Neural-network predictions for possibly hypothetical materials (not calculations).

- Eu$_2$GeB$_2$O$_8$ [Pbcn, No. 60]: ML-r2SCAN c-axis hole effective mass 7.2 m_0
- ordered K$_{1.5}$Na$_{0.5}$Te [Ibam, No. 72]: ML-r2SCAN+rVV10 c-axis hole effective mass 2.88 m_0
- HfTeF$_2$ [C222$_1$, No. 20]: ML-r2SCAN c-axis hole effective mass 1.06 m_0
- Fr$_3$KTe$_2$O$_8$ [P$\bar{3}$m1, No. 164]: ML-r2SCAN c-axis hole effective mass 9.9 m_0
- Ge2O2(NbO4) [P212121]: ML-r2SCAN+U c-axis hole effective mass 7.4 m_0
- KLaF4 [Cmcm]: ML-r2SCAN c-axis hole effective mass 7.8 m_0
- BiTlS$_2$ [P4$_2$/mbc, No. 135]: ML-r2SCAN c-axis hole effective mass 0.275 m_0
- CuClO$_3$ [R$\bar{3}$c, No. 167]: ML-r2SCAN c-axis hole effective mass 3.2 m_0
- CdSb$_2$Se$_2$S$_2$ [Pnma, No. 62]: ML-r2SCAN c-axis hole effective mass 1.51 m_0
- Ti2ZrO6 [P212121]: ML-r2SCAN c-axis hole effective mass 5.3 m_0
- CaPr2Br2Cl6 [P63/m]: ML-r2SCAN+rVV10 c-axis hole effective mass 1.44 m_0
- Na$_2$Li$_3$BO$_4$ [P4/nnc, No. 126]: ML-r2SCAN c-axis hole effective mass 6.1 m_0